Crystal & Space group & Method & Estimated direct band gap [eV] \\
\hline
TlHP2O6 & P-1 & ML-DFT-HSE06 & 5.84 \\